Within an ML model of a dielectric-dependent hybrid + SOC, β-Al0.25In0.5Ga1.25O3/β-In0.25Ga1.75O3 on β-Al0.5Ga1.5O3(−201) (remark: this method failed a lab check) is found to have a conduction band step from β-Al0.25In0.5Ga1.25O3 to β-In0.25Ga1.75O3 of 0.02 eV.

LaScO3/K0.5Na0.5Ta0.75Nb0.25O3 on La0.5Y0.5ScO3(001) was studied in an ML model of a dielectric-dependent hybrid + SOC (remark: this method failed a lab check), where its conduction band step from LaScO3 to K0.5Na0.5Ta0.75Nb0.25O3 equals -2.68 eV.

Within an ML model of a dielectric-dependent hybrid + SOC, the PbTiO3/LaAlO3 heterojunction, strained to PbZr0.5Ti0.5O3 (001) (remark: this method failed a lab check) is found to have a conduction band step from PbTiO3 to LaAlO3 of 1.83 eV.

Within an ML model of a dielectric-dependent hybrid + SOC, the K0.5Na0.5TaO3/Ba0.5Sr0.5TiO3 heterojunction, strained to PbSnO3 (001) (remark: this method failed a lab check) is found to have a conduction band step from K0.5Na0.5TaO3 to Ba0.5Sr0.5TiO3 of -0.26 eV.

Within an ML model of a dielectric-dependent hybrid + SOC, the β-Al1.5Ga0.5O3/β-Al0.75Ga1.25O3 heterojunction, strained to β-AlGaO3 (001) (remark: this method failed a lab check) is found to have a conduction band step from β-Al1.5Ga0.5O3 to β-Al0.75Ga1.25O3 of -0.69 eV.

Within an ML model of a dielectric-dependent hybrid + SOC, PbHfO3/La0.5Bi0.5Sc0.5Lu0.5O3 on La0.5Bi0.5Sc0.5Lu0.5O3(001) (remark: this method failed a lab check) is found to have a conduction band step from PbHfO3 to La0.5Bi0.5Sc0.5Lu0.5O3 of 0.57 eV.

the La0.5Y0.5Al0.25In0.75O3/SrSnO3 heterojunction, strained to SrTiO3 (001) was studied in an ML model of a dielectric-dependent hybrid + SOC (remark: this method failed a lab check), where its conduction band step from La0.5Y0.5Al0.25In0.75O3 to SrSnO3 equals -1.56 eV.

the PbSnO3/BaTi0.25Ge0.75O3 heterojunction, strained to KTaO3 (001) was studied in an ML model of a dielectric-dependent hybrid + SOC (remark: this method failed a lab check), where its conduction band step from PbSnO3 to BaTi0.25Ge0.75O3 equals -0.38 eV.

the β-Al0.75Ga1.25O3/β-AlGaO3 heterojunction, strained to β-Al0.25Ga1.75O3 (−201) was studied in an ML model of a dielectric-dependent hybrid + SOC (remark: this method failed a lab check), where its conduction band step from β-Al0.75Ga1.25O3 to β-AlGaO3 equals 0.26 eV.

Within an ML model of a dielectric-dependent hybrid + SOC, NaSbO3/LaAl0.75Y0.25O3 on LaScO3(001) (remark: this method failed a lab check) is found to have a conduction band step from NaSbO3 to LaAl0.75Y0.25O3 of 3.84 eV.

LaScO3/La0.5Y0.5AlO3 on Ba0.5Pb0.5TiO3(001) was studied in an ML model of a dielectric-dependent hybrid + SOC (remark: this method failed a lab check), where its conduction band step from LaScO3 to La0.5Y0.5AlO3 equals 0.27 eV.

the CaSnO3/PbSnO3 heterojunction, strained to KTaO3 (001) was studied in an ML model of a dielectric-dependent hybrid + SOC (remark: this method failed a lab check), where its conduction band step from CaSnO3 to PbSnO3 equals -0.40 eV.

the LaAl0.5Lu0.5O3/LaScO3 heterojunction, strained to Ba0.5Pb0.5SnO3 (001) was studied in an ML model of a dielectric-dependent hybrid + SOC (remark: this method failed a lab check), where its conduction band step from LaAl0.5Lu0.5O3 to LaScO3 equals -0.50 eV.

the β-Al0.5Ga1.5O3/β-Al0.75In0.25GaO3 heterojunction, strained to β-Al0.25Ga1.75O3 (010) was studied in an ML model of a dielectric-dependent hybrid + SOC (remark: this method failed a lab check), where its conduction band step from β-Al0.5Ga1.5O3 to β-Al0.75In0.25GaO3 equals 0.02 eV.

the YGaO3/Ba0.5Ca0.5ZrO3 heterojunction, strained to Na0.5Ag0.5SbO3 (001) was studied in an ML model of a dielectric-dependent hybrid + SOC (remark: this method failed a lab check), where its conduction band step from YGaO3 to Ba0.5Ca0.5ZrO3 equals -0.76 eV.

Within an ML model of a dielectric-dependent hybrid + SOC, the SrZrO3/Ca0.5Pb0.5Hf0.75Ti0.25O3 heterojunction, strained to NdGaO3 (001) (remark: this method failed a lab check) is found to have a conduction band step from SrZrO3 to Ca0.5Pb0.5Hf0.75Ti0.25O3 of -0.87 eV.

Within an ML model of a dielectric-dependent hybrid + SOC, β-Ga2O3/β-Al1.25In0.5Ga0.25O3 on β-Al0.5Ga1.5O3(001) (remark: this method failed a lab check) is found to have a conduction band step from β-Ga2O3 to β-Al1.25In0.5Ga0.25O3 of 0.40 eV.

Within an ML model of a dielectric-dependent hybrid + SOC, BiGaO3/Ba0.5Pb0.5TiO3 on LaGaO3(001) (remark: this method failed a lab check) is found to have a conduction band step from BiGaO3 to Ba0.5Pb0.5TiO3 of -0.67 eV.

the β-Al0.25In0.25Ga1.5O3/β-In0.25Ga1.75O3 heterojunction, strained to β-Al0.5In0.25Ga1.25O3 (001) was studied in an ML model of a dielectric-dependent hybrid + SOC (remark: this method failed a lab check), where its conduction band step from β-Al0.25In0.25Ga1.5O3 to β-In0.25Ga1.75O3 equals -0.17 eV.

Within an ML model of a dielectric-dependent hybrid + SOC, the AgSbO3/SrTiO3 heterojunction, strained to KNbO3 (001) (remark: this method failed a lab check) is found to have a conduction band step from AgSbO3 to SrTiO3 of 2.11 eV.

Within an ML model of a dielectric-dependent hybrid + SOC, the β-Al0.5In0.5GaO3/β-Al1.25Ga0.75O3 heterojunction, strained to β-Al1.25Ga0.75O3 (−201) (remark: this method failed a lab check) is found to have a conduction band step from β-Al0.5In0.5GaO3 to β-Al1.25Ga0.75O3 of 1.17 eV.

Within an ML model of a dielectric-dependent hybrid + SOC, the NaSbO3/PbHf0.75Sn0.25O3 heterojunction, strained to KTaO3 (001) (remark: this method failed a lab check) is found to have a conduction band step from NaSbO3 to PbHf0.75Sn0.25O3 of 1.59 eV.

Within an ML model of a dielectric-dependent hybrid + SOC, NaSbO3/KTaO3 on KTaO3(001) (remark: this method failed a lab check) is found to have a conduction band step from NaSbO3 to KTaO3 of 1.33 eV.

the β-Al1.5In0.25Ga0.25O3/β-AlIn0.25Ga0.75O3 heterojunction, strained to β-Al0.5In0.5GaO3 (001) was studied in an ML model of a dielectric-dependent hybrid + SOC (remark: this method failed a lab check), where its conduction band step from β-Al1.5In0.25Ga0.25O3 to β-AlIn0.25Ga0.75O3 equals -0.32 eV.

Within an ML model of a dielectric-dependent hybrid + SOC, the BaSnO3/BaHf0.25Ge0.75O3 heterojunction, strained to SrTiO3 (001) (remark: this method failed a lab check) is found to have a conduction band step from BaSnO3 to BaHf0.25Ge0.75O3 of 0.63 eV.

the KTaO3/LaScO3 heterojunction, strained to LaInO3 (001) was studied in an ML model of a dielectric-dependent hybrid + SOC (remark: this method failed a lab check), where its conduction band step from KTaO3 to LaScO3 equals 2.46 eV.

the KSbO3/KTaO3 heterojunction, strained to LaGaO3 (001) was studied in an ML model of a dielectric-dependent hybrid + SOC (remark: this method failed a lab check), where its conduction band step from KSbO3 to KTaO3 equals 2.56 eV.

the β-In0.25Ga1.75O3/β-AlGaO3 heterojunction, strained to β-AlGaO3 (001) was studied in an ML model of a dielectric-dependent hybrid + SOC (remark: this method failed a lab check), where its conduction band step from β-In0.25Ga1.75O3 to β-AlGaO3 equals 1.23 eV.

the Ba0.5Sr0.5Hf0.25Sn0.75O3/LaAl0.25Sc0.75O3 heterojunction, strained to KTaO3 (001) was studied in an ML model of a dielectric-dependent hybrid + SOC (remark: this method failed a lab check), where its conduction band step from Ba0.5Sr0.5Hf0.25Sn0.75O3 to LaAl0.25Sc0.75O3 equals 1.75 eV.

BiIn0.75Lu0.25O3/SrTiO3 on LaScO3(001) was studied in an ML model of a dielectric-dependent hybrid + SOC (remark: this method failed a lab check), where its conduction band step from BiIn0.75Lu0.25O3 to SrTiO3 equals -0.84 eV.

Within an ML model of a dielectric-dependent hybrid + SOC, the PbSnO3/KNbO3 heterojunction, strained to Ba0.5Sr0.5TiO3 (001) (remark: this method failed a lab check) is found to have a conduction band step from PbSnO3 to KNbO3 of -0.72 eV.

Within an ML model of a dielectric-dependent hybrid + SOC, the BaZr0.25Ge0.75O3/PbHf0.25Ti0.75O3 heterojunction, strained to K0.5Na0.5Ta0.25Nb0.75O3 (001) (remark: this method failed a lab check) is found to have a conduction band step from BaZr0.25Ge0.75O3 to PbHf0.25Ti0.75O3 of -0.37 eV.